Machine-learning estimates, not calculations

Formula & Theory & Remark & Interface separation energy [J/m²] \\
\hline
rhombohedral Ti8C5 (01-15) deposited on bcc Ta (110) & ML-r2SCAN+rVV10 & - & 3.9 \\
L12 HfIr3 (111) deposited on trigonal SrMg2Sb2 (0001) & ML-r2SCAN+rVV10 & this method failed a lab check: work of separation & 2 \\